Estimates for ideal, clean interfaces

compound  functional  remark  interfacial work of separation [J/m^2]
film of hexagonal PtSn(10-11) on tetragonal Ba2Nb5O9(001)  surrogate r2SCAN+rVV10  -  1.52
Fm-3m Co(100) on P21/m TiS3(10-1)  surrogate r2SCAN+rVV10  this method failed a lab check: work of separation  2.38
film of λ-LaBO3(101) on tetragonal NiSi3P4(100)  surrogate r2SCAN+rVV10  -  0.61
film of rutile CoF2(100) on pyroxene-type BiGaO3(001)  surrogate r2SCAN+rVV10  -  0.83
film of trigonal ZrTe2(0001) on zircon-type TaBO4(110)  surrogate r2SCAN+rVV10  this method failed a lab check: work of separation  0.23
film of hexagonal Mg(0001) on cubic LaZn(100)  surrogate r2SCAN+rVV10  -  1.76
Cmcm ScGe(010) on Pbam Y4C5(100)  surrogate r2SCAN+rVV10  -  1.34
film of hexagonal Cd(0001) on cubic TaN(100)  surrogate r2SCAN+rVV10  -  1.04